| crystal | space group | theory | resistivity × MFP, worst axis [×10⁻¹⁶ Ω m²] |
|---|---|---|---|
| Mg<sub>3</sub>Al<sub>2</sub>Ge<sub>4</sub> | C2/m | ML-DFT (r2SCAN) | 68 |
| V<sub>12</sub>AgZn<sub>3</sub> | P4/mmm | ML-DFT (r2SCAN) | 33 |
| Sr<sub>2</sub>Au<sub>2</sub>Zn<sub>3</sub> | C2/m | ML-DFT (r2SCAN) | 26 |
| Pd<sub>3</sub>Cu | Cmc2<sub>1</sub> | ML-DFT (r2SCAN) | 12 |
| CaLaAl<sub>2</sub>O<sub>6</sub> | Pmn2<sub>1</sub> | ML-r2SCAN+U | 40 |
| Sr<sub>3</sub>Ag<sub>4</sub>Ir<sub>4</sub> | Immm | ML-DFT (r2SCAN) | 65 |
| Y<sub>5</sub>SnSe<sub>5</sub> | C2/m | ML-r2SCAN+rVV10 | 51 |
| FeSi<sub>3</sub> | P2<sub>1</sub>/m | ML-DFT (r2SCAN) | 112 |
| Ag<sub>6</sub>TeSe<sub>5</sub> | C2/m | ML-DFT (r2SCAN) | 61 |
| Sc<sub>3</sub>CoPd<sub>2</sub> | P4/mmm | ML-DFT (r2SCAN) | 16 |
| La<sub>5</sub>Y<sub>10</sub>In<sub>6</sub>Co<sub>2</sub>Si<sub>4</sub> | P-3m1 | ML-DFT (r2SCAN) | 79 |
| La<sub>2</sub>Zn<sub>3</sub>Al<sub>2</sub> | C2/m | ML-DFT (r2SCAN) | 26 |
| BaAgGeAu3 | Cmcm | ML-DFT (r2SCAN) | 35 |
| BiIr4S8 | C2/m, No. 12 | ML-DFT (r2SCAN) | 289 |
| Mg<sub>2</sub>In<sub>4</sub>CuGePt<sub>12</sub> | P4/mmm | ML-DFT (r2SCAN) | 20 |
| Ca<sub>2</sub>O<sub>3</sub>ZnAs<sub>4</sub> | P-4m2 | ML-DFT (r2SCAN) | 450 |
| SmAu3Al7 | R-3c, No. 167 | ML-DFT (r2SCAN) | 63 |
| Zr<sub>5</sub>TaFe<sub>4</sub> | P4/mmm | ML-DFT (r2SCAN) | 48 |
| Ba<sub>5</sub>Ca<sub>4</sub>Mg | P4/mmm | ML-DFT (r2SCAN) | 73 |
| Cu<sub>4</sub>PtAg<sub>5</sub> | I4/mcm | ML-DFT (r2SCAN) | 12 |
| Y<sub>3</sub>Pt<sub>12</sub>Sn | P4/mmm | ML-DFT (r2SCAN) | 24 |
| LaPdSn<sub>5</sub> | P4/mmm | ML-DFT (r2SCAN) | 17 |
| YTa<sub>2</sub>Ni<sub>9</sub> | R-3m | ML-DFT (r2SCAN) | 20 |
| Ag<sub>3</sub>SiTe<sub>4</sub> | I-42m | ML-DFT (r2SCAN) | 29 |